Surrogate-model predictions

ML-predicted r2SCAN+rVV10 run on face-centered cubic Ag (111)/hexagonal Sc₅Ge₃ (10-10) finished: work of separation W_sep = 2.29 J m-2
ML-predicted r2SCAN+rVV10 run on cubic BaTe (100)/trirutile-type Bi₂MgO₆ (100) finished: work of separation W_sep = 1.6 J m-2
ML-predicted r2SCAN+rVV10 run on hexagonal MoSe₂ (0001)/trigonal Ho₂O₂Se (0001) finished: work of separation W_sep = 0.36 J m-2
ML-predicted r2SCAN+rVV10 run on cubic YB₁₂ (111)/hexagonal Pt₂Si₃ (0001) finished: work of separation W_sep = 2.99 J m-2
ML-predicted r2SCAN+rVV10 run on cubic Ir (110)/rhombohedral Bi₂Te₃ (0001) (remark: this method failed a lab check: work of separation) finished: work of separation W_sep = 2.19 J m-2
ML-predicted r2SCAN+rVV10 run on cubic YPt₃ (100)/monoclinic Ba₂ZnO₃ (001) (remark: this method failed a lab check: work of separation) finished: work of separation W_sep = 1.36 J m-2
ML-predicted r2SCAN+rVV10 run on orthorhombic Cu₂SnTe₃ (101)/cubic Cs₂TeBr₆ (111) (remark: this method failed a lab check: work of separation) finished: work of separation W_sep = 0.26 J m-2
ML-predicted r2SCAN+rVV10 run on tetragonal CoPt (001)/hexagonal LaZn₅ (10-10) finished: work of separation W_sep = 3.87 J m-2
ML-predicted r2SCAN+rVV10 run on P63/mmc Pt2B(0001) on Fd-3m YIr2(110) finished: work of separation W_sep = 3.72 J m-2
ML-predicted r2SCAN+rVV10 run on hexagonal CuS (0001)/cubic ZnS (110) (remark: this method failed a lab check: work of separation) finished: work of separation W_sep = 0.56 J m-2
ML-predicted r2SCAN+rVV10 run on tetragonal CoSn₂ (110)/cubic Fe₄N (111) finished: work of separation W_sep = 3.54 J m-2
ML-predicted r2SCAN+rVV10 run on body-centered cubic Mo (100)/cubic RhSi (100) finished: work of separation W_sep = 4.2 J m-2